{"formula": "amorphous Sb12Ge16Se72", "xc": "ML-DFT (r2SCAN)", "remark": "a learned potential made the glass", "zero-frequency dielectric constant": 11.5}
{"formula": "amorphous As23In12Sc12Se53", "xc": "ML-DFT (r2SCAN)", "remark": "a learned potential made the glass", "zero-frequency dielectric constant": 16.5}